Estimates, from a fitted model

Columns: ML-estimated elastic stiffness constant C44 [GPa]; ML-estimated atomic volume Ω [Å³/atom]
Zn3Al2Si3O12 is 90, 9.52
Mn0.15Fe1.85O3 is 79, 10.17
ErSe0.3Ga2.7 is 50, 19.08
K2SCl6 (space group No. 225) is 9.9, 25.9
CsBaBr3 is 7.0, 39.6